At the ML-r2SCAN+rVV10 level, orthorhombic ordered Ba1.5Sr1.5Ga2(102) surface (Amm2) shows a surface energy of 0.55 J/m².

At the ML-r2SCAN+rVV10 level, a neutral sulfur vacancy (V_S) in monoclinic GaCa2Li2NaAs2S2 (P21/c) (sulfur-rich environment) shows a formation energy of 5.43 eV.

According to ML-DFT (r2SCAN), monoclinic ordered RaCd0.25Zn2.75O4(10-1) surface (Pm) has a surface energy of 0.86 J/m².

At the ML-hybrid DFT (HSE06) level, monoclinic PbBaRbF5 (Cc) shows a predicted band gap of 5.78 eV.

At the ML-r2SCAN+rVV10 level, tetragonal K2CaZr(C2O4)4·8H2O (I-4) shows a formation energy of -1.45 eV per atom.

At the ML-DFT (r2SCAN) level, rhombohedral CaRb2P2O6 (R-3m) shows a static dielectric constant of 7.7.

According to ML-r2SCAN+rVV10, the (100) surface of Rb2Sc4O7 (C2/m) has an ionization potential of 3.25 eV.

According to an ML model of a dielectric-dependent hybrid + SOC, La0.5Bi0.5Al0.5Sc0.5O3/PbZr0.75Hf0.25O3 on SrTiO3(001) (remark: this method failed a lab check) has an electron barrier from the first layer into the second of -0.55 eV.

According to ML-DFT (r2SCAN), LaCu2 on an AlN(10-10) substrate has an interface energy of 1.34 J/m².

According to ML-r2SCAN+rVV10 with HSE06 band edges, the CdCl2(0001)/KYS2(0001) interface has a valence offset (film less substrate) of -4.60 eV.

At the ML-r2SCAN with HSE06 band edges level, TaNi2Ga on an AlP(110) substrate (remark: this method failed a lab check) shows an electron barrier of 0.70 eV.

At the ML-DFT (r2SCAN) level, Ta0.61B0.39 metallic glass (remark: a learned potential made the glass) shows a formation energy of -0.26 eV/atom.